Values estimated by a neural network for known or invented materials (not simulated directly)

When Sc3Mg2 [Cmcm] is calculated with ML-r²SCAN, the imaginary part of the interband dielectric function at 3 eV is 8.